Learned estimates of DFT results for materials that may not exist (not calculations)

FeIn<sub>2</sub>VO<sub>6</sub> [No. 29] by ML-r²SCAN+U (remark: without LO-TO splitting) => ω<sub>max</sub>(Γ) 679 1/cm
Tl5V3O12 [Ia-3d] by ML-r²SCAN+U (remark: without LO-TO splitting) => ω<sub>max</sub>(Γ) 897 1/cm
Ta<sub>2</sub>FeAg<sub>2</sub>B<sub>4</sub>S<sub>6</sub>O<sub>7</sub> [No. 14] by ML-r²SCANh (remark: without LO-TO splitting) => ω<sub>max</sub>(Γ) 1467 1/cm
SrSc2TiS6 [R-3] by ML-DFT-r2SCAN (remark: without LO-TO splitting) => ω<sub>max</sub>(Γ) 350 1/cm
Zn<sub>7</sub>P<sub>10</sub> [No. 43] by ML-DFT-r2SCAN (remark: without LO-TO splitting) => ω<sub>max</sub>(Γ) 479 1/cm
AlHfVO<sub>6</sub> [No. 216] by ML-DFT-r2SCAN (remark: without LO-TO splitting) => ω<sub>max</sub>(Γ) 884 1/cm
Sr<sub>4</sub>Bi<sub>2</sub>O [No. 14] by ML-PBE0 (remark: without LO-TO splitting) => ω<sub>max</sub>(Γ) 349 1/cm
TiFeO<sub>2</sub> [No. 123] by ML-r²SCAN+U (remark: without LO-TO splitting) => ω<sub>max</sub>(Γ) 522 1/cm